a-Nb54S31Ge8W7; ML-r2SCAN+rVV10 (remark: a learned potential made the glass); density: 7.62 g/cm^3
amorphous Hf82Cl14Si4 oxide; ML-r2SCAN+rVV10 (remark: a learned potential made the glass); density: 8.27 g/cm^3
a-SiO2-ZrO2-B2O3 (molar ratio 71.7:19.6:8.7); ML-r2SCAN+rVV10 (remark: a learned potential made the glass); density: 2.66 g/cm^3
a-WO0.87N1.42; ML-r2SCAN+rVV10 (remark: a learned potential made the glass); density: 8.74 g/cm^3
a-In2O3-SnO2-ZnO-Ga2O3 (molar ratio 56:28.8:11.2:4); ML-r2SCAN+rVV10 (remark: a learned potential made the glass); density: 6.71 g/cm^3
a-HfO2-SrO-Nb2O5-Ta2O5 (molar ratio 39.2:34.2:15.2:11.4); ML-r2SCAN+rVV10 (remark: a learned potential made the glass); density: 6.52 g/cm^3
amorphous Al37Y32Si31 oxide; ML-r2SCAN+rVV10 (remark: a learned potential made the glass); density: 3.63 g/cm^3
a-B2O3-WO3-TiO2-ZrO2 (molar ratio 32.5:25.2:25.2:17.2); ML-r2SCAN+rVV10 (remark: a learned potential made the glass); density: 3.84 g/cm^3